Source of all values: a machine-learned model estimating the named method's output, not calculations or measurements. Some random noise has been added.

We consider a vacancy with two B on neighbouring lattice sites in silicon with the Cu interstitial attached, for which the ML-predicted HSE06 interstitial detachment energy (cost of moving the added interstitial far from the cluster, all species neutral) is 2.8 eV.
Applied to the N_i defect in the first coordination shell of a substitutional Li atom in Si (Fd-3m) (remark: all defects neutral), ML-predicted HSE06 gives the defect-defect binding energy as 3.1 eV.
Going by ML-predicted HSE06, the interstitial detachment energy (cost of moving the added interstitial far from the cluster, all species neutral) for a single O interstitial bound to a vacancy decorated with four Bi on adjacent substitutional sites in silicon should be about 0.7 eV.
For a system consisting of C at an interstitial site and Bi substituting for Si side by side in Si (Fd-3m) (remark: all defects neutral), the ML-predicted HSE06 pairwise binding energy is 0.8 eV.
The value we adopt for the ML-predicted HSE06 association energy (energy released on pairing, with all species neutral) of an interstitial H atom in the first coordination shell of one Zr atom in an interstitial position in germanium is 2.0 eV.
This section concerns Pd at an interstitial site next to the F-on-Ge substitution in SiGe, ordered as zinc blende (the real alloy is random), whose neutral-state binding energy in ML-predicted HSE06 is 2.5 eV.
We report the ML-predicted HSE06 pair stabilization energy (energy saved by combining two neutral defects into a neutral complex) for SiGe, ordered as zinc blende (the real alloy is random) with Ag occupying one Si site sitting right next to the B-on-Si substitution as 0.0 eV.
Within the ML-predicted HSE06 approximation, the pairwise binding energy for the La_Si substitutional defect immediately neighbouring Co occupying one Ge site in SiGe, ordered as zinc blende (the real alloy is random) (remark: all defects neutral) takes the value about 2.01 eV.
Result for a cluster of one Te substituted next to a vacancy in Si (Fd-3m) after capturing an extra W atom between lattice sites, ML-predicted HSE06 level, trap binding energy (last interstitial only, all species neutral, positive if trapped): about 3.19 eV.
The ML-predicted HSE06 data give the neutral-pair binding energy (positive when the pair is more stable than its separate neutral parts) for a pair of adjacent defects in SiGe, ordered as zinc blende (the real alloy is random) comprising the Si vacancy and a single Zn interstitial as 4.3 eV.
